Estimates, from a fitted model

# ML-estimated forbidden gap [eV]; ML-estimated volume per atom [Å³ per atom]; ML-estimated zero-frequency dielectric constant; ML-estimated coefficient of thermal conductivity [W/(m K)]; ML-estimated modulus of compression [GPa]
SnBi2Pb2Br2O6 2.50 18.9 35.0 0.73 51
RbDySe2 (R-3m) 3.06 30 10.8 2.19 40
As0.1Si0.9 1.03 20 12.7 18.9 80
Sr3Ca0.99Eu0.01S4 4.17 26 10.1 5.4 57
Tb2VCoO6 1.03 11.4 18.5 2.13 170
Si3As2.9P0.1Ir 1.25 18.1 19.6 7.8 120
Ba3LaNb2.94Ta0.06O12 4.07 14.7 48.5 1.07 100
Pt(IO3)2 2.01 14.5 7.9 3.49 45